ML estimates for possibly hypothetical materials (not simulated directly):

ML-r2SCAN+rVV10 predicts that the (10-10) surface of Cs6SBr4 (space group R-3c) has a surface energy σ of 0.2 J m-2.
ML-DFT-r2SCAN predicts that a (001)-oriented surface of KNaGdNbO5 (space group P4/nmm) has a surface energy σ of 0.6 J m-2.
ML-r2SCAN+rVV10 gives a (100)-oriented surface of Ce3Te2O4 (space group P4/nmm) a surface energy σ of 0.8 J m-2.
ML-DFT-r2SCAN gives a (10-12)-oriented surface of ScAlZr2N2 (space group P63/mmc) a surface energy σ of 1.8 J m-2.
ML-DFT-r2SCAN predicts that a (021)-oriented surface of Be2As2O7 (space group C2/m) has a surface energy σ of 0.6 J m-2.
ML-DFT-r2SCAN gives the (101) surface of KAg3Se2 (space group C2/m) a surface energy σ of 0.3 J m-2.
ML-r2SCAN+rVV10 gives a (101)-oriented surface of La6Nb2Te6As2S3 (space group I4/mmm) a surface energy σ of 0.7 J m-2.
ML-DFT-r2SCAN predicts that a (11-20)-oriented surface of Ni3Zr2TiO9 (space group P3m1) has a surface energy σ of 1.4 J m-2.
ML-DFT-r2SCAN gives a (210)-oriented surface of Cs2(NO3)(N3) (space group P-421m) a surface energy σ of 0.2 J m-2.
ML-DFT-r2SCAN predicts that a (110)-oriented surface of GdBi2O4At (space group P4/mmm) has a surface energy σ of 0.6 J m-2.
ML-DFT-r2SCAN predicts that the (0001) surface of NaCa2NpO6 (space group R3) has a surface energy σ of 0.6 J m-2.
ML-DFT-r2SCAN predicts that a (210)-oriented surface of LuAg2SbSe2S2 (space group Pmc21) has a surface energy σ of 0.3 J m-2.